Estimates, from a fitted model

# ML-estimated thermal conductivity [W/mK]; ML-estimated modulus of compression [GPa]; ML-estimated average volume per atom [Å³]
KY(TeO4)2, 2.9, 80, 14.0
Cd₀.₉₄Be₀.₀₆Se, 3.4, 55, 27
FeGeTe₃, 1.7, 33, 27
Ag₃SbSe₄ (I4̄2m, tetragonal), 0.48, 42, 26
Fe₁.₀₃O₀.₈Se₀.₂, 3.7, 120, 11.8
Y0.7Ta0.3B2, 46, 200, 11.1
Cd₀.₆₆Ca₀.₃₄F₂, 2.6, 90, 13.3
SiCu₄P₁₀, 4.6, 90, 17.1
Cd₀.₄Sr₀.₆F₂ (Fm3̄m, cubic), 2.3, 76, 14.8
indium(II) bromide, 1.1, 13, 35
BeAl₁.₉₉Cr₀.₀₁O₄, 31, 250, 8.1
SrSiP₂, 5.6, 61, 23
Fe₃Li₇O₈, 4.8, 90, 9.4
CeLi₂TeO₆, 3.2, 100, 11.6
Bi₂Ba₂Yb, 0.9, 31, 40
In6SnGe3Se4, 0.71, 41, 27